ML-r²SCAN gives ScSr₂Zr₄ (Cmmm) a Drude plasma frequency of 2.47 eV.
ML-r²SCAN+rVV10 gives Ca₂Th₅ZrN₆ (C2/m) a Drude plasma frequency of 3.11 eV.
ML-r²SCAN gives Ir₂CoSi (Cmcm) a Drude plasma frequency of 4.13 eV.
ML-r²SCAN gives Ba₁₅Al₂Ga₁₇ (P6̄m2) a Drude plasma frequency of 1.55 eV.
ML-r²SCAN predicts that ordered Zr₀.₅Ti₀.₅Pd (P4mm) has a Drude plasma frequency of 4.08 eV.
ML-r²SCAN gives La₈AsCo₃ (Cmc2₁) a Drude plasma frequency of 1.59 eV.
ML-r²SCAN predicts that Ca2FePt3Si4 (P-4m2) has a Drude plasma frequency of 2.88 eV.
ML-r²SCAN gives Ge₇Ru₃ (P3̄m1) a Drude plasma frequency of 3.49 eV.
ML-r²SCAN gives Ti5InCo6 (Immm) a Drude plasma frequency of 2.76 eV.
ML-r²SCAN gives In₃Pt₄Si₄ (Immm) a Drude plasma frequency of 4.62 eV.
ML-r²SCAN predicts that AuGa₆Zn₆ (Immm) has a Drude plasma frequency of 6.53 eV.
ML-r²SCAN predicts that FeZn₄Pt₃ (Pmmn) has a Drude plasma frequency of 4.35 eV.
ML-r²SCAN gives Ca₃Pd₂Au (P4/mmm) a Drude plasma frequency of 5.15 eV.
ML-r²SCAN gives Ti₃Os₄P₄ (Pm) a Drude plasma frequency of 2.10 eV.
ML-r²SCAN+rVV10 gives Ag4CuSe5 (I4/m) a Drude plasma frequency of 4.47 eV.
ML-r²SCAN, from the Fermi surface predicts that PdCu₃Ga₈ (Pm3̄m) has a directionally averaged Drude plasma energy of 7.62 eV.
ML-r²SCAN gives V2TaPt3 (Pmm2) a Drude plasma frequency of 3.39 eV.
ML-r²SCAN gives Ba2YP6Pd12 (C2/m) a Drude plasma frequency of 2.65 eV.
ML-r²SCAN predicts that MgPd₃Au (P31m) has a Drude plasma frequency of 4.83 eV.
ML-r²SCAN predicts that ZrPd2Si (Pnma) has a Drude plasma frequency of 2.01 eV.
ML-r²SCAN predicts that Pu₂₄Zr₈Sc₈InAu₃ (P4/nmm) has a Drude plasma frequency of 1.47 eV.
ML-r²SCAN predicts that Fe₂Ir₉Sn (P4/mmm) has a Drude plasma frequency of 3.43 eV.
ML-r²SCAN predicts that LaAuZnP₂ (Cm) has a Drude plasma frequency of 0.76 eV.
ML-r²SCAN gives Ba₂Pd₄AgAu₃ (P4̄m2) a Drude plasma frequency of 3.27 eV.
ML-r²SCAN gives Sc₂LaPd (R3̄m) an unscreened plasma frequency ωp from the r²SCAN functional of 2.93 eV.
ML-r²SCAN gives Mn₂MgB₂ (Cmmm) a Drude plasma frequency of 3.40 eV.
ML-r²SCAN gives Co₅BiSe (P4/mmm) a Drude plasma frequency of 2.99 eV.
ML-r²SCAN predicts that TbPt₂Zn (Cmmm) has a Drude plasma frequency of 5.17 eV.
ML-r²SCAN gives Sc₃V₂Pd (Cmmm) a Drude plasma frequency of 2.03 eV.
ML-r²SCAN gives Mg₂Co₈Si₁₂Ni₃Sn₂ (P4/mmm) a Drude plasma frequency of 3.60 eV.
ML-r²SCAN gives Hf8Mg2ZnGaC4 (P-6m2) a Drude plasma frequency of 3.46 eV.
ML-r²SCAN gives LaCr2Al20 (P2/m) a Drude plasma frequency of 3.29 eV.